A fitted model's guesses for possibly hypothetical materials (not calculations)

| crystal | symmetry | system | theory | remark | result |
|---|---|---|---|---|---|
| double-layer SbAsO4 | - | - | ML-r2SCAN+rVV10 | this method failed a lab check | work of adhesion 0.436 J/m² |
| niobium manganese phosphide (NbMnP) | No. 62 | Mn_Nb + Nb_Mn antisite pair, charge: 0 | ML-r²SCAN | - | swap energy ΔE_swap for two nearby atoms 1.73 eV |
| Ag16In15RuCu24Se8 | P1 | - | ML-r2SCAN+rVV10 | - | G-modulus 27.6 GPa |
| Sr9Ca4Cu2O15 | P63 | - | ML-r²SCAN | without LO-TO splitting | highest optical phonon frequency at Γ 551 cm^-1 |
| Pm-3m barium zirconate (100)/Fm-3m hafnium oxide (110) heterojunction | - | - | ML-r2SCAN+rVV10 with HSE06 band edges | - | ΔEv (BaZrO3 relative to HfO2) -0.12 eV |
| non-crystalline Sr0.54Ta0.46O1.09N0.4 | - | - | ML-r2SCAN+rVV10 | a learned potential made the glass | per-atom formation energy -2.69 eV atom⁻¹ |
| zinc gallium molybdenum oxide (Zn2GaMo3O8) | No. 96 | (001) facet | ML-r2SCAN+U | - | IP 4.50 eV |
| BaCeAgSe3 | Cmcm, No. 63 | single Ag ↔ Ce site swap, charge: 0 | ML-r2SCAN+rVV10 | - | swap energy ΔE_swap for two nearby atoms 2.24 eV |
| amorphous In45Ge44Sn11 oxide | - | - | ML-r²SCAN | a learned potential made the glass | static dielectric constant 12.4 |
| non-crystalline In10Sb24S66 (at.%) | - | - | ML-r2SCAN+rVV10 | a learned potential made the glass | mass density (ρ) 3.90 g cm⁻³ |
| Li2Hg2H3Br3 | No. 15 | - | ML-r2SCAN+rVV10 | without LO-TO splitting | highest optical phonon frequency at Γ 2046 cm^-1 |
| non-crystalline Te0.87Al0.13O1.71N0.15 | - | - | ML-r²SCAN | a learned potential made the glass | ΔE_form -1.57 eV atom⁻¹ |
| GeZr2Zn3 | No. 123 | - | ML-r²SCAN | - | predicted bandgap energy 0.00 eV |
| strontium neodymium selenide (SrNd2Se4) | No. 122 | F(Se) center | an ML model of the study of a defect (r2SCAN+rVV10, against HSE06's band edges) | further charges may be stable | E_form (mid-gap Fermi level, growth conditions favoring the defect) 0.27 eV |
| nickel monosilicide contact to InAlP2(001) | - | - | ML-r²SCAN | - | specific interface energy γi 1.23 J/m² |
| Ga2CS | No. 166 | (0001) facet | ML-r²SCAN | - | IP 5.97 eV |
| intermetallic Cr2Mn2Ir3Pd | No. 115 | neutral Va(Ir) center, Ir-rich chemical potentials | ML-r²SCAN | - | formation energy 2.11 eV |
| cesium nickel plutonium fluoride (Cs2NiPuF8) | No. 119 | - | ML-r²SCAN | - | hole effective mass 30.6 m₀ |
| junction between InAlN (In fraction 0.125) and In0.0625Al0.1875Ga0.75N on a (0001) GaN substrate | - | - | ML-HSE06 + SOC | this method failed a lab check | ΔEc (In0.0625Al0.1875Ga0.75N relative to In0.125Al0.875N) -0.61 eV |
| non-crystalline SiO2–MgO (97 mol% SiO2, 3 mol% MgO) | - | - | ML-r2SCAN with HSE06's shift | a learned potential made the glass; this method failed a lab check | predicted Tauc band gap 7.75 eV |
| junction between Al0.8125Ga0.1875As0.625Sb0.375 and InGaAs (In fraction 0.625) on a (001) InP substrate | - | - | ML-HSE06 + SOC | this method failed a lab check | ΔEv (Al0.8125Ga0.1875As0.625Sb0.375 relative to In0.625Ga0.375As) -0.03 eV |
| non-crystalline Ga49Sb9S42 (at.%) | - | - | ML-r2SCAN with HSE06's shift | a learned potential made the glass; this method failed a lab check | predicted Tauc band gap 1.28 eV |
| bcc Nb | - | dilute Cu dopant | ML-r²SCAN | - | heat of solution with respect to the pure elemental solute 0.46 eV |
| CaZr5In2Ni | R3 | (10-17) surface | ML-r²SCAN | - | work function φ 3.44 eV |